# A fitted model's guesses for real and hypothetical materials (not calculations)

Crystal & Symmetry & System & Method & Remark & Result \\
\hline
olivine-type Ca₂S₄Si & - & Nd atom occupying a Ca lattice site, in the growth that favours it most & ML-r²SCAN with HSE06 band edges & further charges may be stable & formation energy with the Fermi level at midgap 0.23 eV \\
Zn2Cu4SiGeTe4S4 & C2 & S on Te's site, in the growth that favours it most & ML-r²SCAN with HSE06 band edges & further charges may be stable & formation energy with the Fermi level at midgap 0.04 eV \\
monoclinic PSb₃Se₆ & P2₁/m & vacant Se site, in the growth that favours it most & ML-r²SCAN+rVV10 with HSE06 band edges & further charges may be stable & formation energy with the Fermi level at midgap 0.70 eV \\
rhombohedral Bi₂MnTe₄ & R3̄m & interstitial Te, in the growth that favours it most & ML-r²SCAN with HSE06 band edges & further charges may be stable & formation energy with the Fermi level at midgap 1.86 eV \\
hexagonal InO₂Sr & P6₃/mmc & C atom occupying an O lattice site, in the growth that favours it most & ML-r²SCAN with HSE06 band edges & further charges may be stable & formation energy with the Fermi level at midgap 4.98 eV \\
WSeS & P-6m2 & Se vacancy, in the growth that favours it most & ML-r²SCAN+rVV10 with HSE06 band edges & further charges may be stable & formation energy with the Fermi level at midgap 1.80 eV \\
trigonal Mg₂SeTe & P3m1 & Sb atom occupying a Se lattice site, in the growth that favours it most & ML-r²SCAN with HSE06 band edges & further charges may be stable & formation energy with the Fermi level at midgap 1.03 eV \\
orthorhombic S₃ScY & Fddd & Hf atom occupying a Sc lattice site & an ML model of the study of a defect (r²SCAN, against HSE06's band edges, with one trapped carrier's self-interaction removed) & further charges may be stable & defect formation energy (DFE) with EF at the center of the band gap, under defect-favoring growth conditions -0.98 eV \\
orthorhombic GaInO₄Zn & Cmcm & Si atom occupying a Ga lattice site, in the growth that favours it most & ML-r²SCAN with HSE06 band edges & further charges may be stable & formation energy with the Fermi level at midgap -1.25 eV \\
monoclinic O₇Si₂Y₂ & P2₁/c & Ho atom occupying an Y lattice site, in the growth that favours it most & ML-r²SCAN with HSE06 band edges & further charges may be stable & formation energy with the Fermi level at midgap 0.04 eV \\
tetragonal As₄BeCdGe₂ & I4̄ & interstitial H & an ML model of the study of a defect (r²SCAN, against HSE06's band edges) & further charges may be stable & defect formation energy (DFE) with EF at the center of the band gap, under defect-favoring growth conditions 1.79 eV \\
Ba3Mg3SiP9N15O8 & P1 & N on O's site, in the growth that favours it most & ML-r²SCAN with HSE06 band edges & further charges may be stable & formation energy with the Fermi level at midgap 0.63 eV \\